Estimated by a model fitted to DFT

Calculations on a Sc_Ti-In_Ti pair in anatase (titania) with surrogate HSE yield an Eb for Fermi level at the host's own trapped hole's level (positive means attraction) of 0.29 eV.

With surrogate HSE, we obtain for Be on In's site next to F on O's site in InGaZnO4 (space group P2/m) (an ordered alloy) an Eb for (Be_In-F_O)[0] from Be_In[−1] + F_O[+1] (positive means attraction) of 0.85 eV.

Calculations on a Zn_Si-Sn_Si pair in beta-silicon nitride with ML-estimated HSE (remark: shallow levels aren't counted) yield an E(−2/−4) - E_VBM of 4.99 eV.

With ML-predicted HSE, we obtain for a Sr_Si-As_Si pair in α-quartz silicon dioxide (space group P3_221, no. 154) an Eb for (As_Si-Sr_Si)[+1] from As_Si[+1] + Sr_Si[0] (positive means attraction) of 1.11 eV.

With ML-estimated r²SCAN, we obtain for tellurium interstitial migration in wurtzite aluminum nitride (space group P6_3mc, no. 186) (2+ charge state) a migration barrier of 1.55 eV.

Calculations on S on O's site next to interstitial vanadium (V, which isn't a vacancy) in bixbyite In2O3 (space group Ia-3) with ML-predicted HSE yield an Eb for (S_O-vanadium_i)[+5] from S_O[+2] + vanadium_i[+3] (positive means attraction) of -1.3 eV.

Calculations on Nb on Ga's site next to P on N's site in wurtzite GaN (space group P63mc) with ML-estimated HSE yield an Eb for (Nb_Ga-P_N)[+2] from Nb_Ga[+2] + P_N[0] (positive means attraction) of 0.14 eV.

Calculations on oxygen-vacancy-assisted migration of oxygen-site phosphorus in θ-aluminum oxide (space group C2/m, no. 12) (1- charge state) with ML-estimated r²SCAN yield a migration barrier of 4.31 eV.

Calculations on a Ba_Hf-As_O pair in monoclinic hafnia (space group P2_1/c, no. 14) with estimated HSE yield an Eb for neutral defects (positive means attraction) of 3.56 eV.

With ML-predicted HSE, we obtain for a N_S-Li_Zn pair in zinc-blende ZnS (space group F-43m, no. 216) an Eb for neutral defects (positive means attraction) of 1.07 eV.

Calculations on a N_O-As_Ga pair in monoclinic gallium(III) oxide with ML-predicted HSE (remark: shallow levels aren't counted) yield an E(+3/+2) - E_VBM of 0.79 eV.

With ML-predicted HSE, we obtain for a Sn_Hf-Ni_Hf pair in hafnon (hafnium orthosilicate) an Eb for (Ni_Hf-Sn_Hf)[+1] from Ni_Hf[+1] + Sn_Hf[0] (positive means attraction) of 0.03 eV.